A fitted model's guesses for possibly hypothetical materials

| crystal | method | remark | Schottky barrier Φ_n [eV] |
|---|---|---|---|
| monolayer PtSe₂/Ru(0001) | ML-r2SCAN+rVV10 with HSE06 band edges | this method failed a lab check | 1.1 |